Surrogate-model predictions

Within ML-estimated HSE06, Re on Zr's site next to a vacancy of Zr in monoclinic ZrO2 in P21/c (remark: shallow levels aren't counted) is found to have a (2+/-) charge transition level below the CBM of 3.88 eV.
Within ML-HSE06, C_O–Mg_Si in ZrSiO4 in I4_1/amd (remark: shallow levels aren't counted) is found to have a (2+/+) charge transition level above the VBM of 3.26 eV.
Within ML-estimated HSE06, Mg_Zn–Sn_Zn in sphalerite ZnSe is found to have an association energy (energy cost of separating the pair) for Mg_Zn (q = 0) + Sn_Zn (q = 0) ⇌ (Mg_Zn–Sn_Zn) (q = 0) of 0.14 eV.
Within ML-HSE06, S_N–F_i in wurtzite GaN in P6_3mc is found to have an association energy (energy cost of separating the pair) for Fermi energy at the valence band edge of -0.28 eV.